Machine-learning estimates, not calculations

Crystal	Functional	Remark	Result
In(101)/Mo₂B(101)	ML-predicted r²SCAN+rVV10	this method has passed no lab check, and failed one on pairs that react	ideal work of separation (W_sep) 2.69 J m-2
TaS₂(0001)/InGaP₂(112) [zincblende (110)] stack	ML-predicted r²SCAN+rVV10	this method failed a lab check: work of separation	separation work 0.44 J m-2
TlBiS₂(10-14)/CaPtO₃(010) stack	ML-predicted r²SCAN+rVV10	-	separation work 1.27 J m-2
BaMgF₄(010)/Sc₄C₃(110) stack	ML-predicted r²SCAN+rVV10	-	separation work 1.22 J m-2
Mo₂GaC(10-12)/TiSe₂(0001) stack	ML-predicted r²SCAN+rVV10	-	separation work 1.32 J m-2
ScAl₃(100)/Ir(111) stack	ML-predicted r²SCAN+rVV10	-	separation work 5.1 J m-2
Immm Nb3B4(101) on P42/nmc HfO2(101)	ML-predicted r²SCAN+rVV10	this method failed a lab check: work of separation	separation work 2.44 J m-2
ZnAl₂O₄(110)/BaZrO₃(110) stack	ML-predicted r²SCAN+rVV10	-	separation work 2.87 J m-2
Th(110)/Ir(100) stack	ML-predicted r²SCAN+rVV10	-	separation work 5.03 J m-2
Li(110) on Al2SiO5(101) (andalusite structure)	ML-predicted r²SCAN+rVV10	this method failed a lab check: a work of adhesion's change between two substrates	ideal work of separation (W_sep) 1.59 J m-2
C2/m Ni3Sn4(20-1) on Fm-3m Pt(100)	ML-predicted r²SCAN+rVV10	-	separation work 3.6 J m-2
CuZn(110)/Ni₂Si(101)	ML-predicted r²SCAN+rVV10	this method has passed no lab check, and failed one on pairs that react	ideal work of separation (W_sep) 3.1 J m-2
Zr₂Ni(110)/CdTe(111)B stack	ML-predicted r²SCAN+rVV10	this method failed a lab check: work of separation	separation work 2.33 J m-2
NaBiO₃(0001)/Sr₃P₂O₈(0001) stack	ML-predicted r²SCAN+rVV10	-	separation work 1.36 J m-2
Zn(0001)/BaSrTi₂O₆(110) [perovskite (100)] stack	ML-predicted r²SCAN+rVV10	this method failed a lab check: work of separation	separation work 0.76 J m-2
Mo₃B₂(100)/V₃Si(110) stack	ML-predicted r²SCAN+rVV10	-	separation work 5.51 J m-2